Calculated results with some random noise added

Calculations on Mg substituting for Hf in HfO2 (Pca21) with approximate HSE06 (remark: the host may rearrange around Mg_Hf(0)) yield a transition level above valence band (0/-2) of 1.28 eV.
With approximate HSE06, we obtain for Sb on interstitial sites in the +1 charge state in Si (Fd-3m) (diamond-cubic) (remark: In r2SCAN a form with the displaced host atom further from the guest, or the host further rearranged, lies up to 0.3 eV below the lowest compact form) a migration barrier (in all three dimensions) of 0.9 eV.
With approximate HSE06, we obtain for Nb on Sn's site next to a vacancy of O in cassiterite (SnO2) (remark: at or just beyond a band edge in HSE06) a thermodynamic charge transition level (+1/0) from the valence band of 3.25 eV.
Calculations on a complex of the B vacancy and a vacancy on the N sublattice at nearest-neighbour separation in BN (F-43m) with approximate HSE06 (remark: v_N can rearrange into a lower defect) yield a binding energy (positive if they attract) (v_B(-2) + v_N(+1) → v_B–v_N(-1)) of 3.23 eV.
Calculations on the N interstitial with charge 0 in C (diamond-cubic, unpaired electrons: 1) with approximate HSE06 yield a migration energy (in all three dimensions) of 1.98 eV.
With approximate HSE06, we obtain for Sn on In's site next to a vacancy of P in ZB InP (remark: at or just beyond a band edge in HSE06) a 0/-1 level, VBM-referenced of 1.06 eV.
With approximate HSE06, we obtain for Al on In's site next to Zr on In's site in bixbyite In2O3 (Ia-3) a neutral complex dissociation energy of 0.02 eV.
With approximate HSE06, we obtain for a germanium atom occupying a lanthanum site paired with substitutional nitrogen on the oxygen sublattice in hexagonal La2O3 (remark: some electrons of Ge_La–N_O(-4) may be the host's own) a binding energy of the complex formed via Ge_La(-3) + N_O(-1) → Ge_La–N_O(-4) of 0.16 eV.
With approximate HSE06, we obtain for Zn at an Al site beside Cl replacing an O atom in α-Al2O3 a binding energy of the pair in charge state +1 of 1.36 eV.
Calculations on Ga on Sb's site next to Si on Sb's site in zinc-blende GaSb (F-43m) with approximate HSE06 (remark: Ga_Sb(0) may not be converged) yield a fixed-charge binding energy for Ga_Sb(0) + Si_Sb(-1) → Ga_Sb–Si_Sb(-1) of -0.06 eV.
Calculations on a nearest-neighbor pair of Zn at a Ga site and Li on the Ga site in β-Ga2O3 with approximate HSE06 yield an energy of the -2/-3 transition above the valence band top of 2.51 eV.
With approximate HSE06, we obtain for substitutional N on the O site and one N atom in place of a host O atom on neighbouring sites in bixbyite Y2O3 a charge-conserving binding energy for N_O(+1) + N_O(+2) → N_O–N_O(+3) of 4.39 eV.
With approximate r2SCAN, we obtain for platinum migration by the interstitial mechanism in SiC (F-43m) (3C, charge 0) a migration barrier (in all three dimensions) of 2.02 eV.
With approximate HSE06, we obtain for the Nb_Zr substitutional defect directly beside the Ge_Zr substitutional defect in monoclinic ZrO2 a transition level above valence band (+2/+1) of 0.57 eV.
With approximate HSE06, we obtain for the first-neighbour pair formed by one B atom in place of a host Be atom and the F_O substitutional defect in wurtzite BeO (P63mc) (remark: B_Be–F_O can rearrange into a lower defect) an equilibrium binding energy at the valence band's top of -1.21 eV.
With approximate HSE06, we obtain for the C_O-N_O pair in Hf0.5Zr0.5O2 in hafnia's polar orthorhombic form, with Hf and Zr in alternate (001) planes (remark: the host may rearrange around C_O–N_O(+7); C_O–N_O(+7) may not be converged; C_O–N_O(+5) may not be converged; a level of C_O–N_O may be missing) a +7/+5 transition level relative to the CBM (downward) of 4.53 eV.
With approximate HSE06, we obtain for one H atom in an interstitial position immediately neighbouring the Sn-on-Si substitution in α-quartz SiO2 a 0/-1 level relative to the VBM of 4.68 eV.
Calculations on Sc at a site normally held by Ga in the first coordination shell of substitutional Sc on the Ga site in wurtzite GaN (P63mc) with approximate HSE06 yield a binding energy (positive if they attract) (between neutral defects) of -0.21 eV.
Calculations on interstitial Mn atoms in the +3 charge state in YOF (rhombohedral, unpaired electrons: 4) with approximate HSE06 (remark: r2SCAN's barrier changed by +0.32 eV from the smaller supercell to the larger, so it may not be converged in the cell's size; In r2SCAN a form with the displaced host atom further from the guest, or the host further rearranged, lies up to 0.4 eV below the lowest compact form; In r2SCAN the search met a form with two or more host atoms on other elements' sites, 2.9 eV under the path's top; The r2SCAN search in 96 sites also met a path whose top is at only about 2.0 eV; The lowest form's or the saddle's largest moves, in the smaller cell and then in HSE06, add up to over 0.8 Å, so HSE06's value is less sure) yield an activation energy for migration (within the (0 0 1) plane) of 2.53 eV.
With approximate HSE06, we obtain for a vacancy of Ge next to a vacancy of O in rutile GeO2 (remark: the host may rearrange around v_Ge–v_O(+1); v_Ge–v_O can rearrange into a lower defect; the host may rearrange around v_Ge(-1); v_Ge can rearrange into a lower defect) a binding energy for v_Ge(-1) + v_O(+2) → v_Ge–v_O(+1) of 2.87 eV.
With approximate HSE06, we obtain for an O atom occupying a N site beside substitutional C on the N sublattice in β-Si3N4 (P63/m) (remark: C_N–O_N(-2) has rearranged away from the named sites; the host may rearrange around C_N–O_N(-2); the host may rearrange around O_N(-3); some electrons of O_N(-3) may be the host's own) a complex binding energy with E_F at the conduction band's bottom of -1.82 eV.
With approximate HSE06, we obtain for the Zn-on-Al substitution adjacent to one Si atom in place of a host Al atom in wurtzite AlN a binding energy for all-neutral constituents of 5.06 eV.
With approximate HSE06, we obtain for a complex of the As monovacancy and the Si-on-As substitution at nearest-neighbour separation in zinc-blende GaAs (remark: v_As can rearrange into a lower defect) an energy lowering upon pairing, Si_As(-1) + v_As(-1) → Si_As–v_As(-2) of -0.18 eV.
With approximate HSE06, we obtain for the Nb_Ti-V_Ti pair in anatase TiO2 a binding energy (positive if they attract) (Fermi level at the conduction band's bottom) of 0.83 eV.